Estimated by a model fitted to DFT

estimated r2SCAN+rVV10 run on P-6m2 TaN(10-10) on Fm-3m ThSe(100) finished: work of separation = 2.33 J m-2